Every entry in this file is a machine-learned estimate of what the listed functional would return, not a calculated or measured result. Some random noise has been added.

For an extra Fe atom between lattice sites placed at the Ta2B-on-Si(001) interface (remark: an idealized interface), the minimum segregation energy (interface minus semiconductor interior, at the most favourable site) at the surrogate r²SCAN level of theory is -2.2 eV.
The surrogate r²SCAN value of the interface segregation energy (lowest-energy interface site minus semiconductor bulk site) for one N atom in place of a host Si atom in the interfacial region of Y/Si(001) (remark: an idealized interface) is -3.8 eV.
For the Cu interstitial where amorphous Nb2O5 meets Si(001) (remark: an idealized interface; a learned potential made the glass), the interface segregation energy (referenced to the dopant inside the semiconductor, negative if the best interface site attracts it) at the surrogate r²SCAN level of theory is -1.4 eV.
With exchange and correlation described by surrogate r²SCAN, the interfacial dopant segregation energy for a single Nb interstitial located at the Si(001)/Ni3Ge (Cu3Au type) boundary (remark: an idealized interface) is -2.0 eV.
Going by surrogate r²SCAN, the interfacial segregation energy for the Y/Si(110) interface with Sb at a site normally held by Si (remark: an idealized interface) should be -1.7 eV.
Within the surrogate r²SCAN approximation, the segregation energy for an extra Ti atom between lattice sites located at the Si(111)/Ti2In5 (relaxed from COD 7222709) boundary (remark: an idealized interface) takes the value -1.13 eV.
For an interface between PtGe2 and Si(001) containing the Se_Si substitutional defect (remark: an idealized interface), the surrogate r²SCAN interfacial segregation energy is -2.71 eV.
In the surrogate r²SCAN description of a single W interstitial where Er5Si3 meets Si(111) (remark: an idealized interface), the interfacial segregation energy (energy at the preferred interface site, taking the semiconductor interior as zero) is -1.92 eV.
Estimated interface segregation energy (lowest-energy interface site minus semiconductor bulk site) for an interface between PtSn and Si(110) containing one Sb atom in place of a host Si atom (remark: an idealized interface) (surrogate r²SCAN): -1.2 eV.
This section concerns the Hf2Si (CuAl2 type)/SiGe(001) interface with P occupying one Si site (remark: an idealized interface), whose interface segregation energy in surrogate r²SCAN is -1.71 eV.
We consider interstitial C at the interface that Si(001) forms with TiRu (remark: an idealized interface), for which the surrogate r²SCAN interface segregation energy is -2.01 eV.
